Surrogate-model predictions

Task: estimate the surrogate r2SCAN+rVV10 result for the cubic barium selenide (100)/cubic germanium telluride (100) interface.
Answer: work of separation 0.4 J/m²

Q: What does surrogate r2SCAN+rVV10 give for the monoclinic zirconium tritelluride (001)/rhombohedral RbTbS₂ (10-14) interface (remark: this method failed a lab check: work of separation)?
A: The work of separation is 0.3 J/m².

Q: What does surrogate r2SCAN+rVV10 give for R-3m KLaO2(10-14) on Pm-3m SrTiO3(110)?
A: The work of separation is 0.6 J/m².

Task: estimate the surrogate r2SCAN+rVV10 result for the hexagonal Pt₂B (10-10)/trigonal barium zincate (0001) interface (remark: this method failed a lab check: work of separation).
Answer: work of separation 1.9 J/m²

Task: estimate the surrogate r2SCAN+rVV10 result for the orthorhombic diniobium carbide (100)/hexagonal lanthanum bromide (10-10) interface (remark: this method failed a lab check: work of separation).
Answer: work of separation 0.9 J/m²

Q: What does surrogate r2SCAN+rVV10 give for the tetragonal Pd₄Se (100)/tungsten (110) [Im-3m] interface?
A: The work of separation is 4.9 J/m².

Q: What does surrogate r2SCAN+rVV10 give for the hexagonal technetium (0001)/tetragonal copper gallium sulfide (103) interface (remark: this method failed a lab check: work of separation)?
A: The work of separation is 2.4 J/m².

Task: estimate the surrogate r2SCAN+rVV10 result for the orthorhombic distrontium germanide (010)/orthorhombic RuGa₂ (001) interface.
Answer: work of separation 2 J/m²